Properties predicted by machine learning for real and hypothetical materials (not first-principles results).

an Os(0001) contact to ML phosphorene was studied in ML-r2SCAN+rVV10, where its work of separation without relaxation equals 3.72 J/m².

Within ML-r2SCAN+rVV10, a Sn(100) contact to ML SnSe2 is found to have a work of separation without relaxation of 0.70 J/m².

Within ML-r2SCAN+rVV10, monolayer WS2 on Rh(111) is found to have a work of separation without relaxation of 1.45 J/m².

a PtTe contact to ML arsenene was studied in ML-r2SCAN+rVV10, where its work of separation without relaxation equals 0.32 J/m².

Within ML-r2SCAN+rVV10, monolayer α-In2Se3 (tetrahedral In down) on Au(110) is found to have a work of separation without relaxation of 0.63 J/m².

a Nb(110) contact to ML α-In2Se3 (tetrahedral In down) was studied in ML-r2SCAN+rVV10, where its work of separation without relaxation equals 5.50 J/m².

a Mo(111) contact to ML MoSi2N4 was studied in ML-r2SCAN+rVV10, where its work of separation without relaxation equals 0.54 J/m².

a NiTe2 contact to ML α-In2Se3 (octahedral In down) was studied in ML-r2SCAN+rVV10, where its work of separation without relaxation equals 0.32 J/m².

Within ML-r2SCAN+rVV10, a RuAl(110) contact to ML ZrSe2 is found to have a work of separation without relaxation of 1.48 J/m².

Within ML-r2SCAN+rVV10, a Sc(0001) contact to ML PtSe2 is found to have a work of separation without relaxation of 3.81 J/m².

an In(001) contact to ML WSSe (S side down) was studied in ML-r2SCAN+rVV10, where its work of separation without relaxation equals 0.39 J/m².

monolayer HfSe2 on ZrSiS was studied in ML-r2SCAN+rVV10, where its work of separation without relaxation equals 0.27 J/m².

Within ML-r2SCAN+rVV10, an Os(10-10) contact to ML PtSe2 is found to have a work of separation without relaxation of 2.44 J/m².

a Zr(0001) contact to ML GaS was studied in ML-r2SCAN+rVV10, where its work of separation without relaxation equals 5.73 J/m².

a Ru(10-10) contact to ML PbI2 was studied in ML-r2SCAN+rVV10, where its work of separation without relaxation equals 1.03 J/m².

a Nb2CS2 contact to ML WSSe (Se side down) was studied in ML-r2SCAN+rVV10, where its work of separation without relaxation equals 0.36 J/m².